{"formula": "ZnAl₂S₄ (111) (Fd3̄m)/BP (110) (F4̄3m)", "xc": "ML-r2SCAN+rVV10", "remark": "this method failed a lab check", "work of separation [J/m²]": 1.01}
{"formula": "LaTaO₄ (001) (P2₁/c)/BAs (100) (F4̄3m)", "xc": "ML-r2SCAN+rVV10", "remark": "this method failed a lab check", "work of separation [J/m²]": 1.40}
{"formula": "ZnO₂H₂ (001) (P2₁2₁2₁)/TiPtGe (110) (F4̄3m)", "xc": "ML-r2SCAN+rVV10", "remark": "this method failed a lab check", "work of separation [J/m²]": 2.10}
{"formula": "FeSi (100) (P2₁3)/AgScO₂ (011̄2) (R3̄m), coincidence cell 2", "xc": "ML-r2SCAN+rVV10", "remark": "this method failed a lab check", "work of separation [J/m²]": 1.75}
{"formula": "Pd₄Se (001) (P4̄2₁c)/HfO₂ (100) (Pca2₁)", "xc": "ML-r2SCAN+rVV10", "remark": "this method failed a lab check", "work of separation [J/m²]": 1.42}
{"formula": "TaB₂ (101̄2) (P6/mmm)/TiN (100) (Fm3̄m)", "xc": "ML-r2SCAN+rVV10", "remark": "this method failed a lab check", "work of separation [J/m²]": 2.86}
{"formula": "NbPd₃ (001) (I4/mmm)/Zr₂N₂S (0001) (P6₃/mmc)", "xc": "ML-r2SCAN+rVV10", "remark": "this method failed a lab check", "work of separation [J/m²]": 2.86}
{"formula": "R-3m PtCoO2(0001) on Cmc21 Ag2GeS3(100)", "xc": "ML-r2SCAN+rVV10", "remark": "this method failed a lab check", "work of separation [J/m²]": 2.78}
{"formula": "NbC (100) (Fm3̄m)/Be (0001) (P6₃/mmc)", "xc": "ML-r2SCAN+rVV10", "remark": "this method failed a lab check", "work of separation [J/m²]": 1.92}
{"formula": "SrNbO₃ (100) (Pnma)/Y₂O₃ (110) (Ia3̄)", "xc": "ML-r2SCAN+rVV10", "remark": "this method failed a lab check", "work of separation [J/m²]": 1.55}
{"formula": "Cu₃Sn (100) (Pmmn)/Cu (100) (Fm3̄m), coincidence cell 3", "xc": "ML-r2SCAN+rVV10", "remark": "this method failed a lab check", "work of separation [J/m²]": 2.91}
{"formula": "SiO₂ (001) (P4₁2₁2)/Pr₂O₃ (100) (Ia3̄)", "xc": "ML-r2SCAN+rVV10", "remark": "this method failed a lab check", "work of separation [J/m²]": 2.27}
{"formula": "Cr₂O₃ (0001) (R3̄c)/Ba₂ZrO₄ (001) (I4/mmm)", "xc": "ML-r2SCAN+rVV10", "remark": "this method failed a lab check", "work of separation [J/m²]": 2.03}
{"formula": "SrO (100) (Fm3̄m)/V₂Se₉ (110) (C2/c)", "xc": "ML-r2SCAN+rVV10", "remark": "this method failed a lab check", "work of separation [J/m²]": 0.51}
{"formula": "ZnSe (110) (F4̄3m)/PbS (100) (Fm3̄m), coincidence cell 2", "xc": "ML-r2SCAN+rVV10", "remark": "this method failed a lab check", "work of separation [J/m²]": 0.36}
{"formula": "WN (101̄2) (P6̄m2)/ScVO₄ (101) (I4₁/amd)", "xc": "ML-r2SCAN+rVV10", "remark": "this method failed a lab check", "work of separation [J/m²]": 2.19}
{"formula": "ZnO (0001)A (P6₃mc)/Ba₃MgNb₂O₉ (011̄1) (P3̄m1)", "xc": "ML-r2SCAN+rVV10", "remark": "this method failed a lab check", "work of separation [J/m²]": 2.40}
{"formula": "Pm-3m Mg3NF3(100) on P6/mmm TaB2(10-11), fit 2", "xc": "ML-r2SCAN+rVV10", "remark": "this method failed a lab check", "work of separation [J/m²]": 1.20}
{"formula": "TiS₂ (0001) (P3̄m1)/SrMg₂N₂ (0001) (P3̄m1)", "xc": "ML-r2SCAN+rVV10", "remark": "this method failed a lab check", "work of separation [J/m²]": 0.90}
{"formula": "AlP (100) (F4̄3m)/Si₃N₄ (101̄0) (P31c), coincidence cell 2", "xc": "ML-r2SCAN+rVV10", "remark": "this method failed a lab check", "work of separation [J/m²]": 2.60}
{"formula": "CrN (100) (Fm3̄m)/BN (110) (F4̄3m)", "xc": "ML-r2SCAN+rVV10", "remark": "this method failed a lab check", "work of separation [J/m²]": 1.14}
{"formula": "Ga₂O₃ (101̄1) (R3̄c)/Ta (100) (Im3̄m), coincidence cell 2", "xc": "ML-r2SCAN+rVV10", "remark": "this method failed a lab check", "work of separation [J/m²]": 3.45}
{"formula": "Nb (100) (Im3̄m)/Co₂MnGa (100) (Fm3̄m), coincidence cell 2", "xc": "ML-r2SCAN+rVV10", "remark": "this method failed a lab check", "work of separation [J/m²]": 5.31}
{"formula": "I4/mcm TlSe(100) on Fm-3m Cs2SnCl6(111)", "xc": "ML-r2SCAN+rVV10", "remark": "this method failed a lab check", "work of separation [J/m²]": 0.21}
{"formula": "Pm-3n W(110) on P-3m1 La2O3(01-11)", "xc": "ML-r2SCAN+rVV10", "remark": "this method failed a lab check", "work of separation [J/m²]": 2.07}
{"formula": "TiO₂ (101) (I4₁/amd)/VPd₂ (112̄0) (P6/mmm)", "xc": "ML-r2SCAN+rVV10", "remark": "this method failed a lab check", "work of separation [J/m²]": 1.86}
{"formula": "Bi₂Al₄O₉ (100) (Pbam)/CdS (112̄0) (P6₃mc)", "xc": "ML-r2SCAN+rVV10", "remark": "this method failed a lab check", "work of separation [J/m²]": 0.41}
{"formula": "Pt₃Te₄ (0001) (R3̄m)/MgAl₂Se₄ (0001) (R3̄m)", "xc": "ML-r2SCAN+rVV10", "remark": "this method failed a lab check", "work of separation [J/m²]": 0.27}
{"formula": "PbTiO₃ (100) (P4mm)/TlInTe₂ (100) (I4/mcm), coincidence cell 2", "xc": "ML-r2SCAN+rVV10", "remark": "this method failed a lab check", "work of separation [J/m²]": 0.33}
{"formula": "P63/mmc Sm(0001) on P4/mmm CuAu(101)", "xc": "ML-r2SCAN+rVV10", "remark": "this method failed a lab check", "work of separation [J/m²]": 3.02}
{"formula": "W (111) (Im3̄m)/CdS (110) (F4̄3m)", "xc": "ML-r2SCAN+rVV10", "remark": "this method failed a lab check", "work of separation [J/m²]": 2.37}
{"formula": "CaCl₂ (100) (Pnnm)/As₂O₅ (100) (P2₁2₁2₁)", "xc": "ML-r2SCAN+rVV10", "remark": "this method failed a lab check", "work of separation [J/m²]": 0.82}